# Estimates from a network trained on simulations for possibly hypothetical materials (not simulated directly)

Q: What does ML-DFT-r2SCAN give for a-Al0.47Hf0.32Ga0.21O1.66 (remark: a learned potential made the glass)?
A: The ε(0) is 12.4.